Estimates, from a fitted model

# ML-estimated energy gap [eV]; ML-estimated volume modulus [GPa]
Na2CsP, 1.03, 21
In0.23Ga0.77N, 2.52, 180
Cs6In0.3Al0.7Sb3, 0.96, 16
SmBr2.95Cl0.05, 4.18, 28
ZnS0.8O0.2, 3.09, 90
Cs3Cu1.85Tl0.15Bi5S10, 0.76, 35
NaV2FeO7, 1.74, 65
KTb2AgS4, 2.26, 57